Estimates, from a fitted model

Table. ML-estimated bulk modulus K [GPa].
Tm$_2$P$_3$ = 100
CdEu$_2$Sb$_2$ = 41
Ir0.1Co0.9O2 = 90
Cs0.5Rb1.5 = 2.4
GaO (gallium monoxide) = 100
Zr$_{0.2}$Ti$_{1.8}$LiS = 100
Li$_{2.016}$Tm$_{0.224}$In$_{1.38}$Ag$_{0.38}$ = 43
Na$_{0.79}$Li$_{0.21}$VO$_3$ (space group C2/c) = 38
Mo$_3$Zn$_2$O = 210
Pd$_6$As (space group R$\bar{3}$m) = 170
Ta$_{0.91}$Hf$_{0.09}$ = 190
Sm3NbTe4S3 = 55
Ni0.26Cu0.74Br2O6 = 24
Sr$_4$B$_2$N$_4$O = 74
Al$_3$B$_3$Mn$_2$Se$_9$Te$_2$ = 38
B2Pd = 230
Cr$_2$O = 190
Cu$_3$Te$_2$Au = 61
Al$_3$Zr$_{0.97}$Sc$_{0.03}$ = 100
Si2PtO6 = 120
AlHf$_6$SiC$_4$ = 180
CuSr = 24
C0.85N0.15 = 90
Ta$_{0.6}$Nb$_{0.4}$ = 180